These calculated values have been blurred a little, so none is exact.

For a MoSi2/GaN(0001) Schottky contact (remark: this method failed its lab check), the electron injection barrier expected from approximate r²SCAN with HSE06 band edges is about 0.94 eV.
The entry for I-42m Cu2ZnSiTe4(110) on top of Pm-3m Ca3SnO(110) records the approximate r²SCAN+rVV10 work of separation per unit area as about 1.1 J/m².
The table lists the approximate r²SCAN (VASP, relaxed, k points: 4) segregation energy E_seg from the bulk for P-doped a-Ni0.50(Si,Ge)0.50/Si0.5Ge0.5 contact sample 4 (dopant on Si site 1, plane 2, coordination: 3 Ge + 1 Si) as about -1.2 eV.
Approximate r2SCAN predicts the migration barrier for 3D percolation for interstitial Li (Li_i) diffusion in In2O3 (Ia-3, no. 206, bixbyite, q = +1) to be about 0.36 eV.
The segregation energy E_seg from the bulk that approximate r²SCAN (VASP, unrelaxed) assigns to P for Si in plane 2 (site 2, with 1 Ti and 4 Si as neighbours) at a contact of amorphous Ti0.50Si0.50 on Si, sample 26 is about -0.04 eV.
